The following values are all machine-learning estimates of the named functional's results, rather than calculations or measurements. Some random noise has been added.

Our ML-DFT-HSE06 estimate of the Eb for neutral pair from neutral constituents (positive = bound) for Si on O's site next to interstitial Nb in anatase TiO2 (I41/amd) is about 0.9 eV.
Property: binding energy (positive if they attract) (between neutral defects); system: a defect pair of a Nb atom occupying a Si lattice site and a Hf vacancy (NbSi–VHf) in hafnon (HfSiO4); ML-DFT-HSE06 value: 6.6 eV.
In the case of a Cu interstitial adjacent to As on the Ti site (Cu_i–As_Ti) in rutile TiO2, the binding energy (positive if they attract) (between neutral defects) from ML-DFT-HSE06 is 0.6 eV.
The table lists the ML-DFT-HSE06 complex binding energy (neutral defects, isolated defects minus complex) for a vacancy of O next to interstitial O in α-quartz SiO2 (P3221) as about 7.9 eV.
Based on ML-DFT-HSE06, the binding energy (neutral defects, isolated defects minus complex) for an interstitial Ta atom complexed with an interstitial Co atom (Taᵢ–Coᵢ) in alpha-Al₂O₃ (R3̄c, rhombohedral) is estimated at 1.9 eV.
The short answer is that the ML-DFT-HSE06 binding energy of the complex (energy released on pairing) for neutral defects for Re<sub>Ce</sub>–Cu<sub>i</sub> in ceria (CeO<sub>2</sub>) (Fm-3m, No. 225) is about 1.0 eV.
Evaluating the binding energy for neutral pair from neutral constituents (energy released on pairing) for V_In-Cu_In in CuAu-type InGaAs2 (ordered alloy structure) with ML-DFT-HSE06 gives -0.16 eV.
The ML-DFT-HSE06 functional places the E<sub>bind</sub> (positive if bound) for neutral defects for Cl on P's site next to interstitial Co in zinc-blende GaP (F-43m) at about 0.67 eV.
Our ML-DFT-HSE06 estimate of the binding energy (positive if they attract) (between neutral defects) for F on C's site next to Ge on Si's site in 3C-SiC (F-43m) is 1.3 eV.
